TlAsS2 in No. 2; ML-r2SCAN+rVV10; energy distance from the lowest conduction band to the next: 0.3 eV
R3m InGaZnO4(11-20) on P63mc ZnO(0001)B, fit 2; ML-r2SCAN+rVV10; interfacial dipole shift: 0.1 eV
Pt2CrTa in No. 123; ML-r2SCAN meta-GGA; solar absorptance of an opaque sample: 42 %
Ba4Ni2In5 in I4mm; ML-r2SCAN meta-GGA; interband ε2 at 0.5 eV: 63
Cd2PtZr in No. 63; ML-r2SCAN meta-GGA; real relative permittivity (n² − k²) at 633 nm: 0
calcium magnesium oxide in No. 62; ML-r2SCAN meta-GGA; hole effective mass along [001]: 2.9 m_e
Sn2AgNa3O6 in No. 12; ML-HSE06 hybrid DFT; net spin moment: 0.00 Bohr magnetons per atom
PdLa2SiO6 in No. 107; ML-r2SCAN meta-GGA; highest zone-centre LO frequency: 983 cm⁻¹